These calculated values have been blurred a little, so none is exact.

The approximate DFT-HSE06 3D migration barrier for diffusion of interstitial N in ordered zinc blende SiGe (q = -1) is about 1.23 eV.
Our approximate r²SCAN (VASP, relaxed, k points: 4) estimate of the energy of segregation from the bulk for the Se-doped a-Ti0.50Si0.50/Si contact (sample 21, dopant on Si site 10 in the film, coordination 7 Ti + 2 Si) is -1.3 eV.
With approximate r²SCAN+rVV10, the ideal work of separation (unrelaxed) for SnS monolayer supported on Pt3Sn (111) (remark: the sheet didn't stay whole) is 1.57 J/m².
The table lists the approximate DFT-HSE06 acceptor ionization energy (0/-1) for Mg replacing Si in α-quartz SiO2 (remark: the host may rearrange around Mg_Si(0)) as 1.8 eV.
Applied to a-ZrO2 with a largely disordered PdZr metal gate, with 7 interfacial O atoms per nm² (remark: a learned potential made the glass), approximate DFT-r2SCAN gives the work of separation W_sep without relaxation as 3.92 J/m².
With approximate r²SCAN (Ansatz, on a learned potential's structure, grain ang: 14, mesh ang: 32, relaxed ang: 10), the ΔE_seg per defect for the Rh Σ7(123) GB with interstitial O at site 2 is about -0.61 eV.
With exchange and correlation described by approximate DFT-HSE06, the E(interstitial in Si interior) − E(main interface site) for Cl as an interstitial at the interface of Si0.5Ge0.5 on Si(110) (1.19×10¹⁴ per cm²) (remark: the alloy is an ordered stand-in) is about 0.16 eV.
[approximate PBE0] The (-1/-2) charge transition level above the VBM for the Mg–vacancy complex (Mg_Hf–V_O) in HfO2 (Pca2_1) is about 4.85 eV.
The short answer is that the approximate DFT-r2SCAN migration energy barrier along the [0 0 1] direction for diffusion of interstitial Al in β-Ga2O3 (q = +3) is 0.88 eV.
The short answer is that the approximate r²SCAN with HSE06 band edges p-SBH for NbAu2 on a 4H-SiC (000-1) substrate (remark: this method failed its lab check) is 1.6 eV.
As for substitutional S on Si site 1 (1 Hf and 4 Si neighbors) in layer 1 of the a-Hf0.50Si0.50/Si interface (sample 4), the energy of segregation from the bulk with approximate HSE06 + spin-orbit coupling comes out at about -1.8 eV.
Density functional theory with approximate DFT-HSE06 puts the E_bind (positive if bound) for La_Hf^-1 + W_Hf^-1 ⇌ (La_Hf–W_Hf)^-2 for La on Hf's site next to W on Hf's site in HfZrO4 (Pc, an ordered alloy) at 0.06 eV.
